Surrogate-model predictions

crystal & functional & remark & work of separation [J/m²] \\
\hline
zinc-blende BN(100) on top of TlF(100) & estimated r²SCAN+rVV10 & - & 0.62 \\
Tm(0001) on top of trigonal La$_{2}$O$_{3}$(01$\bar{1}$1) & estimated r²SCAN+rVV10 & this method failed a lab check: work of separation & 1.74 \\
HfO$_{2}$(011) [Pbca] on top of ZrS$_{3}$(001) & estimated r²SCAN+rVV10 & - & 0.41 \\
AlN(0001)B on top of 6H SiC(0001)A & estimated r²SCAN+rVV10 & - & 7.13 \\
ScS(100) on top of TbZn(110) & estimated r²SCAN+rVV10 & - & 1.45 \\
ThNi$_{2}$(10$\bar{1}$1) on top of RbLuO$_{2}$(10$\bar{1}$4) & estimated r²SCAN+rVV10 & this method failed a lab check: work of separation & 0.98 \\
Y$_{5}$Si$_{3}$(10$\bar{1}$0) on top of K$_{2}$UO$_{4}$(001) & estimated r²SCAN+rVV10 & this method failed a lab check: work of separation & 1.13 \\
film of trirutile MgSb2O6(001) on rhombohedral BaSnF6(10-10) & estimated r²SCAN+rVV10 & - & 0.66 \\
ZrGe(010) on top of Sr$_{4}$P$_{2}$O(110) & estimated r²SCAN+rVV10 & this method failed a lab check: work of separation & 1.49 \\
Pa-3 CuS2(100) on Pm-3m NbRh3(100) & estimated r²SCAN+rVV10 & - & 3.12 \\
WN(10$\bar{1}$0) on top of DyNiSb(100) & estimated r²SCAN+rVV10 & this method failed a lab check: work of separation & 2.08 \\
Mo$_{3}$Te$_{4}$(01$\bar{1}$2) on top of WN(0001) & estimated r²SCAN+rVV10 & - & 1.75 \\
BaO(100) on top of LaCuOSe(102) & estimated r²SCAN+rVV10 & - & 1.03 \\
Ir$_{3}$Si(110) on top of TlCl(100) & estimated r²SCAN+rVV10 & this method failed a lab check: work of separation & 1.3 \\
Rh(110) on top of Si$_{3}$Ge(112) [diamond structure (110)] & estimated r²SCAN+rVV10 & this method failed a lab check: work of separation & 4.71 \\
TiTc(110) on top of TcP$_{3}$(100) & estimated r²SCAN+rVV10 & this method failed a lab check: work of separation & 3.73 \\
Rh(111) on top of Sr$_{2}$Si(010) & estimated r²SCAN+rVV10 & this method failed a lab check: work of separation & 3.09 \\
Ni$_{3}$Si(100) on top of SiO$_{2}$(001) [P4$_{3}$2$_{1}$2] & estimated r²SCAN+rVV10 & this method failed a lab check: work of separation & 2.44 \\
V$_{6}$C$_{5}$(0001) on top of LaAsTe(100) & estimated r²SCAN+rVV10 & this method failed a lab check: work of separation & 1.42 \\
TmIn$_{3}$(100) on top of PrPt$_{2}$(110) & estimated r²SCAN+rVV10 & - & 2.91 \\
TiB(101) on top of ScAlN$_{2}$(100) [wurtzite (11-20)] & estimated r²SCAN+rVV10 & this method failed a lab check: work of separation & 3.02 \\
Ga$_{2}$AsP(100) [zincblende (110)] on top of Y$_{2}$Si$_{2}$O$_{7}$(110) & estimated r²SCAN+rVV10 & - & 0.7 \\
YMg(100) on top of NbIr$_{3}$(110) & estimated r²SCAN+rVV10 & - & 4.94 \\
Pm-3m BaNbO3(100) on Pnnm CuSe2(101) & estimated r²SCAN+rVV10 & - & 1.93 \\
Im-3m Ta(110) on Pm-3m HoTl(100) & estimated r²SCAN+rVV10 & - & 3.21 \\
Mg$_{3}$Sb$_{2}$(10$\bar{1}$1) on top of BaCl$_{2}$(001) & estimated r²SCAN+rVV10 & - & 0.64 \\
P6/mmm YbSi2(10-11) on P6/mmm TiB2(0001) & estimated r²SCAN+rVV10 & - & 3.98 \\
rutile-type SiO$_{2}$(110) with an Ag(111) overlayer & estimated r²SCAN+rVV10 & this method failed a lab check: a work of adhesion's change between two substrates & 0.74 \\
trigonal La$_{2}$O$_{3}$(0001) on top of Er$_{2}$O$_{2}$Se(0001) & estimated r²SCAN+rVV10 & - & 2.08 \\
LaPb$_{3}$(100) on top of AuSn$_{4}$(001) & estimated r²SCAN+rVV10 & - & 1.34 \\
P4/mmm CoPt(100) on P-62m CaAgP(10-10) & estimated r²SCAN+rVV10 & this method failed a lab check: work of separation & 3.14 \\
Im-3m Cs(110) on Pm-3m MgPd(110) & estimated r²SCAN+rVV10 & - & 0.77 \\